Output of a DFT surrogate for possibly hypothetical materials.

Compound  Space group  Case  Functional  Remark  Result
Ba(110)/ZnGa2O4(001)  -  -  ML-r2SCAN+rVV10  -  spacing 1.56 Å
Co7VMn8  P21/c, monoclinic  -  ML-r2SCAN  -  largest atomic moment 3.46 μB
Sc5Ti24  I-43m  -  ML-r2SCAN  -  permittivity at 633 nm (ε2) 25.0
In2CuLiSe4  I-4, tetragonal  -  ML-r2SCAN+rVV10  -  hole mass (in the ab plane) 1.06 m_e
Sm2MgTiO6  R-3  -  ML-r2SCAN  4f levels left out  r2SCAN gap without the coupling 3.86 eV
Sr2NiSn6  P-3m1  -  ML-r2SCAN  -  formation energy with spin-orbit coupling -0.39 eV/atom
YLiO2  P21/c, monoclinic  -  ML-r2SCAN  -  vibrational free energy (600 K) -43 meV/atom
Ba2Ga3Bi3  Pmmm  -  ML-r2SCAN+rVV10  -  elastic constant (C33) 62 GPa
Tl4Ir2La3  C2/m, monoclinic  -  ML-r2SCAN  -  cohesive energy with spin-orbit coupling 3.95 eV/atom
YHSe  P63/mmc, hexagonal  -  ML-r2SCAN  -  distance to the next valence band 0.628 eV
Ti2Ta2SiB  P6/mmm, hexagonal  -  ML-r2SCAN  -  lowest plasma frequency 2.80 eV
Al4ScRbCTeO5  Cm, monoclinic  -  ML-r2SCAN  -  estimated least direct gap 2.46 eV
SrB4S7  P42/n, tetragonal  -  ML-r2SCAN  -  ionic permittivity 4.00
(10-110)-oriented TaTi4N5 surface  R-3m, rhombohedral  -  ML-r2SCAN  -  tensile surface stress averaged over directions 3.76 N/m
YGaO3  Pnma  -  ML-r2SCAN+U  -  estimated band gap with spin-orbit coupling 4.80 eV
Mg3Ca12BaGe8  I-4, tetragonal  -  ML-r2SCAN  -  largest shear d 9.3 pC/N
NaKB2Cl8  R-3, rhombohedral  -  ML-r2SCAN+rVV10  -  formation energy with spin-orbit coupling -1.56 eV/atom
Sr16PtSn7O32  P2/m  -  ML-r2SCAN  -  highest longitudinal phonon frequency at gamma 720 cm-1
Zn2GeSiP4  I-4  at 300 K  ML-r2SCAN  -  lattice thermal conductivity in 100 nm grains 7.9 W/(m K)
Sr3P4(010) [Fdd2] with a PtGe(011) [Pnma] overlayer  -  -  ML-r2SCAN+rVV10  -  interface dipole 1.89 eV
VNi3Al2  P4/mmm  -  ML-r2SCAN  -  permittivity at 633 nm (ε1) 2.6
ZrY2CaO6  R3, rhombohedral  Nb substitutional on Zr, in the growth that favours it most  ML-r2SCAN with HSE06 band edges  further charges may be stable  formation energy with Fermi level at valence band top (charge +1) -3.24 eV
Zn5HfSc2  I4/mmm, tetragonal  -  ML-r2SCAN  -  elastic constant (C44) 74.0 GPa
Cu2ScSnGe2  P-6m2, hexagonal  -  ML-r2SCAN  -  rms Fermi velocity 6.40 ×10⁵ m/s
anti-PbCl2-type caesium sulfide  -  -  ML-r2SCAN+rVV10 and r2SCAN  -  strongest infrared line's intensity 170 km/mol
Zn5Ba  P6/mmm, hexagonal  -  ML-r2SCAN  -  interband ε2 (0.75 eV) 35.1
Y3ZrV3PoP4  Imm2  -  ML-r2SCAN  -  highest plasma frequency 2.22 eV
Rb2Ac2NiSn3PtO13  P21/c  -  ML-r2SCAN  -  elastic constant (C33) 182 GPa
Cr3Tl2O12  P21/c, monoclinic  -  ML-r2SCAN  -  density 5.07 g/cm³
ScBiTe3  R3m, rhombohedral  Zr substitutional on Sc, in the growth that favours it most  ML-r2SCAN+rVV10 with HSE06 band edges  further charges may be stable  formation energy with Fermi level at valence band top (charge +1) -0.11 eV
As2PbSI2  Pm, monoclinic  -  ML-r2SCAN+rVV10  -  estimated least direct gap with spin-orbit coupling 1.20 eV
CuBiP2Se6  R-3, rhombohedral  -  ML-r2SCAN+rVV10  -  electron mass (in the ab plane) 0.215 m_e